These calculated values have been blurred a little, so none is exact.

Applied to a complex of tellurium at a substitutional site and tin at a substitutional site (Te(Si)–Sn(Si)) in diamond cubic Si, approximate HSE06 gives the binding energy (neutral pair from neutral constituents, positive = bound) as 0.95 eV.
Going by approximate r2SCAN, the interfacial segregation energy relative to bulk InP for interfacial B occupying Ga or In lattice sites in the In₀.₅Ga₀.₅As/InP(001) heterostructure (incorporated dose: 0.72x10^14 at/cm2) should be -0.13 eV.
If approximate HSE06 is used for vacancy-assisted diffusion of substitutional nitrogen on sulfur sites in zinc-blende ZnS (q=-1) (remark: The lowest form's or the saddle's largest moves, in the smaller cell and then in HSE06, add up to over 0.8 Å, so HSE06's value is less sure), the resulting maximum saddle-point energy of jumps in which the solute moves is 3.5 eV.
In the approximate r2SCAN description of indium hopping between interstitial positions in θ-Al₂O₃ (q=+1), the three-dimensional diffusion barrier (upper limit) is about 2.7 eV.
Within the approximate HSE06 approximation, the metastable (1+/0) defect level above the top of the valence band for a complex of a substitutional zirconium impurity at the indium site and a substitutional carbon impurity at the oxygen site (Zr(In)–C(O)) in cubic In₂O₃ takes the value 2.18 eV.
The approximate HSE06 value of the (2+/1+) defect level below the bottom of the conduction band for a complex of a substitutional sulfur impurity at the oxygen site and a substitutional carbon impurity at the oxygen site (S(O)–C(O)) in α-quartz SiO₂ (remark: the host may rearrange around C_O–S_O(+2)) is about 5.96 eV.
For a complex of a copper-site vacancy and a substitutional zinc impurity at the copper site (V(Cu)–Zn(Cu)) in Cu₂O (Pn-3m) (remark: the host may rearrange around v_Cu(0)), the binding energy (neutral pair from neutral constituents, positive = bound) expected from approximate HSE06 is about 2.76 eV.
[approximate r2SCAN] The three-dimensional diffusion barrier (upper limit) for antimony hopping between interstitial positions in wurtzite BeO (q=-1) is 1.4 eV.
